Machine-learning estimates, not calculations

Within estimated HSE06, a complex of an arsenic substitutional on gallium and a sulfur substitutional on oxygen (As_Ga–S_O) in β-gallium(III) oxide (remark: shallow levels aren't counted) is found to have a (2+/4+) charge transition level above the VBM of 0.93 eV. S migration by the interstitial mechanism in GaAs [F-43m] (zinc-blende, charge +1) was studied in ML-r²SCAN, where its migration barrier equals 1.02 eV. Within ML-predicted HSE06, a complex of an indium substitutional on molybdenum and an indium substitutional on molybdenum (In_Mo–In_Mo) in 2H-molybdenum disulphide [P6₃/mmc] (remark: shallow levels aren't counted) is found to have a (2-/-) charge transition level above the VBM of 0.26 eV. Fe on Al's site next to W on Al's site in alpha-Al2O3 [R-3c] was studied in ML-HSE06 (remark: shallow levels aren't counted), where its (3-/2-) charge transition level above the VBM equals 7.59 eV. A complex of a gallium substitutional on zinc and a germanium substitutional on zinc (Ga_Zn–Ge_Zn) in wurtzite zinc(II) oxide was studied in estimated HSE06, where its pairing energy for Ga_Zn⁺ + Ge_Zn⁺ ⇌ (Ga_Zn-Ge_Zn)²⁺ (energy cost of separating the pair) equals -0.53 eV. Within surrogate HSE06, a complex of an arsenic substitutional on nitrogen and a tantalum substitutional on boron (As_N–Ta_B) in c-boron nitride (remark: shallow levels aren't counted) is found to have a (0/+) charge transition level above the VBM of 3.9 eV. Boron-vacancy-assisted migration of boron-site potassium in zinc-blende boron arsenide [F-43m] (q=+1) was studied in estimated r²SCAN, where its migration barrier equals 3.68 eV. Within ML-estimated HSE06, Ti on Hf's site next to W on Hf's site in HfO2 [Pca21] is found to have a pairing energy for Ti_Hf⁻ + W_Hf⁰ ⇌ (Ti_Hf-W_Hf)⁻ (energy cost of separating the pair) of 0.08 eV. Silicon-vacancy-assisted migration of silicon-site palladium in diamond-cubic silicon [Fd-3m] (q=0) was studied in estimated HSE06, where its migration barrier equals 1.31 eV. Within ML-estimated HSE06, a complex of antisite carbon on the silicon sublattice and a chlorine substitutional on silicon (C_Si–Cl_Si) in 4H-silicon carbide [P6₃mc] is found to have a pairing energy for C_Si⁰ + Cl_Si²⁺ ⇌ (C_Si-Cl_Si)²⁺ (energy cost of separating the pair) of 0.77 eV. Zn migration by the interstitial mechanism in ZrO2 [P21/c] (monoclinic, charge 0) was studied in ML-estimated r²SCAN, where its migration barrier equals 2.23 eV. Within ML-estimated HSE06, a complex of a sulfur substitutional on nitrogen and nickel in an interstitial position (S_N–Niᵢ) in wurtzite gallium(III) nitride [P6₃mc] is found to have a pairing energy for S_N⁺ + Niᵢ⁰ ⇌ (S_N-Niᵢ)⁺ (energy cost of separating the pair) of 0.05 eV. Within surrogate HSE06, a complex of a molybdenum substitutional on aluminum and a missing nitrogen atom (Mo_Al–v_N) in wurtzite aluminum nitride is found to have a pairing energy for Mo_Al³⁺ + v_N⁺ ⇌ (Mo_Al-v_N)⁴⁺ (energy cost of separating the pair) of -1.03 eV. Within ML-predicted HSE06, a complex of a niobium substitutional on indium and a strontium substitutional on gallium (Nb_In–Sr_Ga) in monoclinic InGaZnO₄ (IGZO) [P2/m] (ordered alloy) is found to have a pairing energy for Fermi energy at the valence band edge (energy cost of separating the pair) of -0.14 eV. N on O's site next to Ti on Be's site in wurtzite BeO [P63mc] was studied in ML-HSE06, where its pairing energy for neutral pair from neutral constituents (energy cost of separating the pair) equals 4.36 eV. Within surrogate r²SCAN, diffusion of interstitial hafnium in bixbyite scandia [Ia-3] (q=+4) is found to have a migration barrier of 2.26 eV. Within surrogate HSE06, Ca on Zn's site next to interstitial Fe in zinc-blende ZnS [F-43m] (remark: shallow levels aren't counted) is found to have a (+/2+) charge transition level above the VBM of 0.88 eV. Within ML-predicted HSE06, a complex of a fluorine substitutional on tellurium and nitrogen in an interstitial position (F_Te–Nᵢ) in sphalerite-type cadmium telluride is found to have a pairing energy for Fermi energy at the valence band edge (energy cost of separating the pair) of 0.44 eV. Within ML-estimated HSE06, a complex of a nitrogen substitutional on arsenic and a missing arsenic atom (N_As–v_As) in zinc-blende aluminum arsenide is found to have a pairing energy for N_As⁰ + v_As⁻ ⇌ (N_As-v_As)⁻ (energy cost of separating the pair) of 0.29 eV. Within surrogate r²SCAN, diffusion of interstitial carbon in α-quartz germania [P3₁21] (q=+2) is found to have a migration barrier of 1.35 eV. Within ML-predicted HSE06, a complex of hydrogen in an interstitial position and manganese in an interstitial position (Hᵢ–Mnᵢ) in beta-silicon nitride [P6₃/m] (remark: shallow levels aren't counted) is found to have a (0/+) charge transition level above the VBM of 2.74 eV. Within ML-predicted HSE06, Ni on Ge's site next to interstitial Fe in diamond-cubic Ge [Fd-3m] is found to have a pairing energy for Fermi energy at the conduction band edge (energy cost of separating the pair) of 0.68 eV. A complex of a rhenium substitutional on hafnium and a tungsten substitutional on silicon (Re_Hf–W_Si) in hafnon (hafnium orthosilicate) was studied in estimated HSE06, where its pairing energy for Fermi energy at the conduction band edge (energy cost of separating the pair) equals -0.87 eV. In on Zr's site next to interstitial Cu in HfZrO4 [Pc] (an ordered alloy) was studied in surrogate HSE06, where its pairing energy for Fermi energy at the conduction band edge (energy cost of separating the pair) equals 0.33 eV. Within surrogate HSE06, Li on Ge's site next to Mg on Ge's site in zinc-blende SiGe [F-43m] (an ordered alloy) is found to have a pairing energy for Fermi energy at mid-gap (energy cost of separating the pair) of 0.41 eV. A complex of an arsenic substitutional on antimony and a copper substitutional on gallium (As_Sb–Cu_Ga) in zinc-blende gallium antimonide [F-43m] was studied in surrogate HSE06 (remark: shallow levels aren't counted), where its (-/0) charge transition level above the VBM equals 0.07 eV. A complex of a tungsten substitutional on indium and carbon in an interstitial position (W_In–Cᵢ) in bixbyite indium(III) oxide [Ia-3] was studied in surrogate HSE06, where its pairing energy for neutral pair from neutral constituents (energy cost of separating the pair) equals 1.76 eV. Within estimated HSE06, interstitial Fe next to interstitial N in anatase TiO2 [I41/amd] (remark: shallow levels aren't counted) is found to have a (0/+) charge transition level below the CBM of 1.04 eV. A complex of an aluminum substitutional on tin and a magnesium substitutional on tin (Al_Sn–Mg_Sn) in rutile stannic oxide was studied in ML-HSE06, where its pairing energy for Al_Sn⁰ + Mg_Sn⁰ ⇌ (Al_Sn-Mg_Sn)⁰ (energy cost of separating the pair) equals 1.01 eV. A complex of a germanium substitutional on gallium and vanadium in an interstitial position in zinc-blende gallium(III) phosphide [F-43m] was studied in estimated HSE06, where its pairing energy for Ge_Ga⁺ + vanadiumᵢ⁰ ⇌ (Ge_Ga-vanadiumᵢ)⁺ (energy cost of separating the pair) equals 0.14 eV.